Surrogate-model predictions

surrogate HSE06 run on rock-salt MgO, complex of Mn in place of one Mg atom and a Zr_Mg substitution finished: binding energy (positive if they attract) (Mn_Mg(0) + Zr_Mg(+1) → Mn_Mg–Zr_Mg(+1)) = 0.52 eV
surrogate r2SCAN run on ZrO2 in P42/nmc, As migration by the interstitial mechanism, tetragonal, charge +5 finished: migration barrier = 2.57 eV
ML-predicted HSE06 run on bixbyite Sc2O3, 1NN complex of the Cl-on-O substitution with Zr occupying one Sc site (remark: shallow levels aren't counted) finished: +4/+2 charge-state transition energy above the VBM = 0.05 eV
surrogate r2SCAN run on wurtzite BeO, interstitial Ga [-1] finished: migration enthalpy = 1.11 eV
estimated HSE06 run on monoclinic HfO2, Y on Hf's site next to interstitial N finished: binding energy with pair and constituents neutral = 2.6 eV
ML-estimated HSE06 run on rutile TiO2, Ge on Ti's site next to Zr on Ti's site finished: binding energy when E_F lies at the host's own trapped hole's level = -0.08 eV
surrogate HSE06 run on α-quartz SiO2 in P3221, vacancy left by a missing O atom and the Li_Si substitutional defect side by side finished: binding energy of the pair in charge state +1 = 5 eV
ML-HSE06 run on silicon, complex of a Cl_Si substitution and substitutional platinum on the silicon sublattice (remark: shallow levels aren't counted) finished: 0/-1 charge-state transition energy above the VBM = 0.97 eV
estimated HSE06 run on cubic CaF2, nearest-neighbor pair of rhenium on the calcium site and carbon in place of one fluorine atom finished: binding energy for C_F(-1) + Re_Ca(+1) → C_F–Re_Ca(0) = 3.23 eV
estimated HSE06 run on wurtzite GaN, lanthanum in place of one gallium atom next to an extra, interstitial beryllium atom finished: binding energy (positive if they attract) (Fermi level at the valence band's top) = 0.23 eV
ML-predicted HSE06 run on HfZrO4 in Pc, Au(i) carrying total charge +1, ordered ferroelectric finished: activation energy for migration = 1.24 eV
ML-estimated HSE06 run on hafnon, HfSiO4, nearest-neighbor pair of gallium in place of one oxygen atom and an iron atom occupying a hafnium site finished: charge-neutral pair binding energy = 4.04 eV
surrogate HSE06 run on B4 ZnO, complex of Se in place of one O atom and interstitial C finished: binding energy (positive if they attract) (Fermi level at mid-gap) = 0.1 eV
surrogate r2SCAN run on La2O3 in P-3m1, interstitial As, q = +1, hexagonal finished: energy barrier for diffusion (excluding formation) = 0.97 eV
ML-predicted HSE06 run on 4H-SiC in P63mc, Ge_C-Mn_i complex finished: binding energy (positive if they attract) (Ge_C(0) + Mn_i(+2) → Ge_C–Mn_i(+2)) = 0.42 eV
ML-estimated HSE06 run on zinc-blende GaAs, Cd on Ga's site next to Si on As's site (remark: shallow levels aren't counted) finished: distance of the 0/-1 level below the conduction band = 1.18 eV